# Approximate values from a learned model

We ran ML-HSE on a (10-11)-oriented surface of manganese technetium oxide (Mn2TcO6) (P-31m) (from the bulk band edges) and found that its E_vac − E_VBM is 7.16 eV. When a (100)-oriented surface of francium chromium fluoride (FrCrF4) (P21/c) (from the bulk band edges) is calculated with ML-HSE, the E_vac − E_VBM is 5.83 eV. We ran ML-HSE on the (10-14) surface of SrNi(TeO4)2 (R-3) (from the bulk band edges) and found that its E_vac − E_VBM is 8.44 eV. When the (110) surface of U2GaMoO6 (P21/c) (from the bulk band edges) is calculated with ML-r2SCAN+U, the E_vac − E_VBM is 3.98 eV. When a (001)-oriented surface of silver magnesium indium sulfide (AgMg2InS4) (I-42m) (from the bulk band edges) is calculated with ML-r²SCAN, the E_vac − E_VBM is 6.79 eV. When a (10-1)-oriented surface of yttrium cobalt oxide (YCo3O6) (C2/m) (from the bulk band edges) is calculated with ML-r2SCAN+U, the E_vac − E_VBM is 5.98 eV. When the (1-10) surface of Ba16Cu8O23 (P-1) (from the bulk band edges) is calculated with ML-HSE, the E_vac − E_VBM is 3.37 eV. We ran ML-r2SCAN+rVV10 on the (0001) surface of HgGa2S2 (R-3m) (from the bulk band edges) and found that its E_vac − E_VBM is 5.80 eV. When a (010)-oriented surface of potassium rubidium silver telluride (KRb4Ag3Te4) (P-1) (from the bulk band edges) is calculated with ML-r2SCAN+rVV10, the E_vac − E_VBM is 3.43 eV. When the (11-20) surface of Sr3Rh2O6 (R-3c) (from the bulk band edges) is calculated with ML-r2SCAN+U, the E_vac − E_VBM is 2.76 eV. When a (100)-oriented surface of rubidium potassium protactinium fluoride (Rb2KPaF8) (I-4m2) (from the bulk band edges) is calculated with ML-r²SCAN, the E_vac − E_VBM is 8.32 eV. When the (01-12) surface of Sn2Nb6VCl18 (R-3) (from the bulk band edges) is calculated with ML-r2SCAN+U, the E_vac − E_VBM is 4.78 eV. We ran ML-r2SCAN+rVV10 on a (110)-oriented surface of ordered SrTe0.2Se0.8 (I4) (from the bulk band edges) and found that its E_vac − E_VBM is 4.78 eV. When a (001)-oriented surface of MnSiGeO6 (C2/c) (from the bulk band edges) is calculated with ML-r2SCAN+U, the E_vac − E_VBM is 7.92 eV. When the (101) surface of BiAlS3 (P21/m) (from the bulk band edges) is calculated with ML-HSE, the E_vac − E_VBM is 6.41 eV. We ran ML-r2SCAN+rVV10 on a (010)-oriented surface of In2Co4AgIrSe8S3 (C2/c) (from the bulk band edges) and found that its E_vac − E_VBM is 5.26 eV. We ran ML-HSE on the (10-12) surface of BaAgAs (P63/mmc) (from the bulk band edges) and found that its E_vac − E_VBM is 3.07 eV. When a (100)-oriented surface of BaLa2ZnTeS4 (I4/mcm) (from the bulk band edges) is calculated with ML-HSE, the E_vac − E_VBM is 5.41 eV. We ran ML-r²SCAN on a (001)-oriented surface of Ca4GeN4 (P-1) (from the bulk band edges) and found that its E_vac − E_VBM is 2.24 eV. When a (110)-oriented surface of indium tin selenide (In2SnSe) (I-42d) (from the bulk band edges) is calculated with ML-r2SCAN+rVV10, the E_vac − E_VBM is 4.76 eV. When a (0001)-oriented surface of Ba2ZnTeO6 (R-3m) (from the bulk band edges) is calculated with ML-HSE, the E_vac − E_VBM is 5.66 eV. When a (001)-oriented surface of rubidium chromium oxide (Rb2CrO4) (Pnma) (from the bulk band edges) is calculated with ML-HSE, the E_vac − E_VBM is 6.42 eV. We ran ML-HSE on a (110)-oriented surface of copper nickel molybdenum oxide (CuNiMoO5) (C2/c) (from the bulk band edges) and found that its E_vac − E_VBM is 8.04 eV. When a (100)-oriented surface of C6H15N3O9 (P21) (from the bulk band edges) is calculated with ML-HSE, the E_vac − E_VBM is 7.25 eV.